ML-r²SCAN+U gives the (111) surface plane of orthorhombic nickel tantalate (NiTa2O6) (Pnnm) (from the bulk band edges) an IP of 7.38 eV.
ML-HSE06 predicts that the (131) surface plane of monoclinic Cs2Rb4Fe2O5 (C2/m) (from the bulk band edges) has an IP of 2.54 eV.
ML-r2SCAN gives the (110) surface of Sr3In2P4 (Pnnm) (from the bulk band edges) an IP of 3.52 eV.
ML-r2SCAN gives the (0001) surface of FrAsP2O8 (P-3) (from the bulk band edges) an IP of 5.62 eV.
ML-r2SCAN gives the (100) surface plane of monoclinic EuScAlF8 (Cc) (from the bulk band edges) an IP of 3.67 eV.
ML-r²SCAN+rVV10 predicts that the (010) surface plane of monoclinic Ag2HgSiTe3Se (Cm) (from the bulk band edges) has an IP of 5.36 eV.
ML-HSE06 gives the (11-1) surface plane of monoclinic gadolinium niobate (GdNbO4) (P2/c) (from the bulk band edges) an IP of 8.06 eV.
ML-r2SCAN predicts that the (110) surface of SnIF (Pa-3) (from the bulk band edges) has an IP of 5.95 eV.
ML-HSE06 gives the (100) surface plane of orthorhombic Ag2GeSeS2 (Cmc21) (from the bulk band edges) an IP of 6.02 eV.
ML-HSE06 predicts that the (110) surface of RbInNpCl6 (P42nm) (from the bulk band edges) has an IP of 6.51 eV.
ML-HSE06 predicts that the (10-2) surface plane of monoclinic C4H2KN5O6 (P21/c) (from the bulk band edges) has an IP of 7.29 eV.
ML-HSE06 gives the (100) surface plane of orthorhombic Li4MgBe2ZnAs4 (P212121) (from the bulk band edges) an IP of 4.13 eV.
ML-r2SCAN predicts that the (1-10) surface plane of triclinic Cs2K2Cd3O5 (P-1) (from the bulk band edges) has an IP of 2.97 eV.
ML-r2SCAN gives the (105) surface plane of tetragonal Ba2Cu2FeO2S2 (I4/mmm) (from the bulk band edges) an IP of 3.22 eV.
ML-HSE06 gives the (0001) surface plane of trigonal magnesium orthogermanate (Mg2GeO4) (P-3m1) (from the bulk band edges) an IP of 6.01 eV.
ML-r2SCAN predicts that the (2-1-13) surface plane of rhombohedral CdSnF6 (R-3) (from the bulk band edges) has an IP of 10.67 eV.
ML-HSE06 gives the (10-1) surface plane of monoclinic Lu6Te2MoO18 (C2/m) (from the bulk band edges) an IP of 7.61 eV.
ML-HSE06 predicts that the (20-1) surface plane of monoclinic Ba4Al3As5P2 (Cm) (from the bulk band edges) has an IP of 3.35 eV.
ML-HSE06 predicts that the (100) surface of NaCuH6C4O4 (P21/m) (from the bulk band edges) has an IP of 5.27 eV.
ML-r²SCAN+rVV10 gives the (010) surface plane of orthorhombic tin(IV) sulfide (SnS2) (Ibam) (from the bulk band edges) an IP of 6.80 eV.
ML-r²SCAN+rVV10 predicts that the (010) surface plane of orthorhombic silicon diarsenide (SiAs2) (Pbam) (from the bulk band edges) has an IP of 5.16 eV.
ML-r2SCAN gives the (01-1) surface plane of triclinic KMn(CO3)2 (P-1) (from the bulk band edges) an IP of 6.07 eV.
ML-r2SCAN predicts that the (1-10) surface plane of triclinic Ag2HgSiSe2S2 (P-1) (from the bulk band edges) has an IP of 5.66 eV.
ML-r²SCAN+U gives the (101) surface plane of triclinic Ni3Mo4O15 (P-1) (from the bulk band edges) an IP of 7.99 eV.
ML-HSE06 gives the (11-20) surface plane of hexagonal SrZn3ScGaO7 (P63mc) (from the bulk band edges) an IP of 6.96 eV.
ML-HSE06 gives the (0001) surface of CdZr4(PO4)6 (R-3) (from the bulk band edges) an IP of 8.82 eV.
ML-r2SCAN predicts that the (0001) surface of GaSnF7 (R-3) (from the bulk band edges) has an IP of 11.50 eV.
ML-r2SCAN predicts that the (010) surface plane of orthorhombic YNbPt2Sn2 (Pmn21) (from the bulk band edges) has an IP of 3.91 eV.
ML-HSE06 gives the (011) surface plane of orthorhombic Mg3WN4 (Pnma) (from the bulk band edges) an IP of 5.30 eV.
ML-r²SCAN+rVV10 gives the (100) surface plane of orthorhombic Ba5In2Sb6 (Pbam) (from the bulk band edges) an IP of 2.97 eV.
ML-HSE06 gives the (110) surface of Ca2LuSbO6 (Fm-3m) (from the bulk band edges) an IP of 6.88 eV.
ML-r²SCAN+rVV10 predicts that the (001) surface of Ba3Zr2Se7 (I4/mmm) (from the bulk band edges) has an IP of 4.40 eV.